These calculated values have been blurred a little, so none is exact

Formula  Case  Method  Remark  Result
m-HfO2  nearest-neighbor pair of N replacing an O atom and Ca in place of one Hf atom  approximate HSE06  the host may rearrange around Ca_Hf–N_O(+4); Ca_Hf–N_O(+4) may not be converged  +4/+3 thermodynamic level below the CBM 5.39 eV
wurtzite GaN  As on N's site next to B on Ga's site  approximate HSE06  -  energy of the +1/0 transition below the conduction band bottom 2.74 eV